Values estimated by a neural network for materials that may not exist (not simulated directly):

According to ML-r²SCAN, the Sn impurity in Ti at T = 550 K has an intergranular segregation free energy of -0.23 eV.

At the ML-r²SCAN level, the Sb impurity in W at T = 650 K shows an intergranular segregation free energy of -1.83 eV.

At the ML-r²SCAN level, the O impurity in Au at T = 750 K shows an intergranular segregation free energy of -0.35 eV.

At the ML-r²SCAN level, Ta in Al at 400 K shows an intergranular segregation free energy of -0.33 eV.